Estimates, from a fitted model

For each compound: ML-estimated index of refraction; ML-estimated band gap [eV]; ML-estimated highest optical phonon frequency [THz]; ML-estimated Young's modulus [GPa]
H8WO4N2 | 1.7, 4.2, 90.9, 27.8
Sc0.19Al0.81N | 2.2, 5.2, 24.3, 255
K3NiAsCO7 | 1.6, 4.0, 40.1, 54
Ba0.06Sr1.94VGaO6 | 2.2, 2.5, 24.2, 181
MgTiZnO4 (#62) | 2.0, 3.7, 22.2, 198
Cs3Na3Tl3Cr2F15 | 1.6, 3.4, 15.9, 42.3